At the ML-r2SCAN level, Ag14InAu (space group P4/mmm) shows a free-carrier plasma frequency of 7.61 eV.